Estimates, from a fitted model

Columns: ML-estimated thermionic work function [eV]; ML-estimated room-temperature thermal conductivity [W m⁻¹ K⁻¹]; ML-estimated Debye temperature [kelvin]; ML-estimated volume per atom V₀ [Å³]; ML-estimated formation enthalpy [eV/atom]
Na4Ge23 4.08, 11, 280, 22.3, -0.02
RbTiErS4 3.77, 0.9, 230, 25.4, -1.84
AsMo$_{2}$S$_{4}$ 5.30, 8, 310, 19.17, -0.77
YHfAgTe4 4.66, 0.74, 160, 30.2, -1.03
TaNb2 4.23, 41, 260, 18.10, -0.04
MgBi$_{2}$O$_{4}$ (magnesium bismuth oxide) 4.99, 2.2, 270, 15.33, -1.73
NTe$_{2}$ 4.76, 2.6, 160, 24.3, 0.46
Zr$_{3.6}$Ge$_{0.4}$ (zirconium germanide) 3.75, 7.5, 280, 22.2, -0.35
Sn$_{5}$Si$_{11}$ (tin silicide) 4.79, 28, 390, 23.9, 0.05
Rb$_{2}$MnO$_{3}$ (rubidium manganese oxide) 3.57, 1.6, 270, 17.50, -1.85
CH$_{5}$N$_{2}$SnCl$_{3}$ 5.00, 1.1, 200, 15.35, -0.49
Al$_{15}$La$_{3}$B$_{2}$C$_{15}$ 3.33, 6.3, 670, 12.37, -0.38
Se$_{0.8}$Te$_{0.2}$ 5.01, 1.2, 160, 27.8, -0.01
Ce2Ni 2.65, 2.7, 170, 25.1, -0.26
Zn$_{2}$Cl (zinc chloride) 4.70, 7.2, 220, 21.2, -0.66
Nb$_{2}$SiSe$_{4}$ 4.58, 2.0, 270, 21.2, -0.92
CoMn$_{3}$SO$_{10}$ 6.45, 3.1, 460, 11.78, -1.71
Y$_{4}$S$_{4}$Se$_{3}$ 4.49, 2.4, 280, 24.1, -2.13
tetragonal LaAg$_{0.2}$Au$_{0.8}$Sb$_{2}$ (lanthanum silver gold antimonide) (P4/nmm) 4.12, 15, 230, 26.0, -0.82
Ag$_{4}$HgSi$_{2}$S$_{7}$ 5.61, 0.26, 200, 21.5, -0.45
EuGdAgSe3 4.21, 1.0, 200, 25.5, -1.69
Zr0.25W0.75 3.84, 62, 340, 17.35, -0.03
H$_{6}$GeI$_{3}$CN 4.76, 1.1, 160, 19.19, -0.28
Ti$_{3}$Si (titanium silicide) 3.86, 12, 440, 15.87, -0.52